| compound | symmetry | case | theory | remark | result |
|---|---|---|---|---|---|
| RuNbO4 | C2/m | - | ML-r2SCAN meta-GGA | - | bulk elastic modulus 215 GPa |
| Nb2Au3(01-18) surface | R-3c | - | ML-r2SCAN meta-GGA | - | work function Φ 4.57 eV |
| non-crystalline Ta0.68Hf0.32Ox | - | - | ML-r2SCAN meta-GGA | a learned potential made the glass | dielectric constant κ (static) 18.2 |
| Be2Si2Sb3P | C2 | calculated at 300 K | ML-r2SCAN meta-GGA | - | phonon thermal conductivity of the isotopically pure crystal 57 W/(m K) |
| TiSn3O8 | Immm | - | ML-r2SCAN, quasi-harmonic to first order | - | r²SCAN orientation-averaged coefficient of linear thermal expansion at 300 K 4.3 ppm/K |
| Ba3Au2As4 | C2/m | - | ML-r2SCAN+rVV10 | - | ΔEf -0.98 eV atom⁻¹ |
| β-Al0.5In0.25Ga1.25O3–β-Al1.5In0.5O3 heterointerface (substrate: β-Ga2O3(001)) | - | - | an ML model of a dielectric-dependent hybrid with spin–orbit coupling | this method failed a lab check | CBO (β-Al1.5In0.5O3 − β-Al0.5In0.25Ga1.25O3) 0.60 eV |
| non-crystalline indium tin gallium oxide (In0.55Sn0.42Ga0.03O1.71) | - | - | ML-r2SCAN+rVV10 | a learned potential made the glass | modulus of elasticity 117 GPa |
| AgCa4Mg2 | Cmmm | - | ML-r2SCAN meta-GGA | - | estimated VBM–CBM gap 0.00 eV |
| Sr2ZnO3 | Cmc21 | O self-interstitial (O_i), under the most favorable growth conditions for the defect | ML-r2SCAN with HSE06 band edges | further charges may be stable | ΔHf (EF = E_VBM + Eg/2) 1.41 eV |
| LaB3O6 | R-3c | - | ML-r2SCAN meta-GGA | - | r2SCAN electronic dielectric constant 2.91 |
| VRe4Ge4(310) surface | I4/m | - | ML-RPBE | - | RPBE Ead(CO) -1.71 eV |